Surrogate-model predictions

garnet YAG, interstitial B diffusion, -1 charge state by ML-HSE06 => migration barrier 1.39 eV
hexagonal lanthana, interstitial Zr diffusion, +2 charge state by ML-r2SCAN => migration barrier 1.53 eV
θ-aluminum oxide, interstitial As diffusion, +3 charge state by ML-r2SCAN => migration barrier 1.09 eV
diamond-cubic carbon, interstitial As diffusion, -1 charge state by ML-estimated r2SCAN => migration barrier 4.72 eV
3C-silicon carbide, interstitial Co diffusion, neutral by ML-estimated r2SCAN => migration barrier 1.84 eV
zincblende zinc telluride, interstitial Be diffusion, neutral by estimated HSE06 => migration barrier 0.67 eV
ZrO2 (P21/c), Ca migration by the vacancy mechanism, monoclinic, on Zr's site, paired with a vacancy of Zr, charge -6 by ML-predicted r2SCAN => migration barrier 2.5 eV
zincblende boron arsenide, interstitial H diffusion, +1 charge state by ML-r2SCAN => migration barrier 0.74 eV
InGaAs2 (P-4m2), Li migration by the interstitial mechanism, ordered zinc-blende, charge +1 by ML-estimated HSE06 => migration barrier 0.47 eV
HfO2 (Pca21), Se migration by the interstitial mechanism, polar orthorhombic, charge +6 by ML-estimated r2SCAN => migration barrier 2.37 eV
orthorhombic nickel monosilicide, As–vacancy pair moving on the Ni sublattice by estimated r2SCAN => migration barrier 2.33 eV
CdTe (F-43m), Ar migration by the interstitial mechanism, zinc-blende, charge 0 by ML-estimated HSE06 => migration barrier 0.76 eV